amorphous 68.2Y<sub>2</sub>O<sub>3</sub>-18.7Ta<sub>2</sub>O<sub>5</sub>-13.1HfO<sub>2</sub> (mol%) by ML-r2SCAN+rVV10 (remark: a learned potential made the glass) -> mass per unit volume 6.3 g/cm^3
lithium neptunium selenide (Li<sub>3</sub>NpSe<sub>4</sub>) (P2/c, no. 13) by ML-DFT-r2SCAN -> predicted band gap 0.4 eV
PtSb(10-10) on Ba<sub>2</sub>ZnN<sub>2</sub>(001), coincidence cell 2 by ML-r2SCAN+rVV10 (remark: this method failed a lab check) -> interfacial work of separation 0.9 J/m2
HfScFeSnN<sub>4</sub> (R3m, no. 160) by ML-DFT-r2SCAN -> predicted band gap 0.0 eV
Mg2P2O7 (C2/m), Ni on Mg's site, in the growth that favours it most by ML-r2SCAN with HSE06 band edges (remark: further charges may be stable) -> ΔH<sub>f</sub> (E<sub>F</sub> = E<sub>VBM</sub> + E<sub>g</sub>/2) 0.3 eV
amorphous In<sub>12</sub>Ge<sub>25</sub>As<sub>2</sub>Se<sub>61</sub> by ML-r2SCAN+rVV10 (remark: a learned potential made the glass) -> E-modulus 23 GPa
Au(111) on BaGeO<sub>3</sub>(001) by ML-r2SCAN+rVV10 (remark: this method failed a lab check) -> interfacial work of separation 0.7 J/m2
calcium yttrium telluride (CaY<sub>2</sub>Te<sub>4</sub>) (P2/m, no. 10), (111) face by ML-DFT-r2SCAN -> ionization energy 5.2 eV
BaSc8Ni11H12O30 (P21) by ML-r2SCAN+U -> conduction-band effective mass 10 m_0
GaAlAs2 (I-42d), Si on Al's site by ML-r2SCAN with HSE06 band edges (remark: further charges may be stable) -> donor level (+/0) above E<sub>v</sub> 1.9 eV
zirconium nickel antimonide (Zr<sub>4</sub>Ni<sub>3</sub>Sb<sub>16</sub>) (P4/mmm, no. 123) by ML-DFT-r2SCAN -> free-carrier plasma frequency 3.2 eV
cubic C(110) covered by HoTl(100) by ML-r2SCAN+rVV10 with HSE06 band edges (remark: this method failed a lab check; 4f levels left out) -> n-type Schottky barrier 4.3 eV
Sr35Mg14BeCuNi7Pt14 (P4/nmm) by ML-DFT-r2SCAN -> B<sub>0</sub> 33 GPa
ZnO(10-10) on Bi<sub>2</sub>Se<sub>3</sub>O<sub>10</sub>(110) by ML-r2SCAN+rVV10 (remark: this method failed a lab check) -> interfacial work of separation 0.7 J/m2
AgGa<sub>3</sub>Sb<sub>2</sub>Te<sub>2</sub> (P-4m2, no. 115) by ML-r2SCAN and r2SCAN+rVV10 -> static dielectric constant ε<sub>0</sub> 15
vanadium tungsten carbide (V<sub>2</sub>WC<sub>3</sub>) (P6<sub>3</sub>/mmc, no. 194) by ML-DFT-r2SCAN -> modulus of elasticity in shear 240 GPa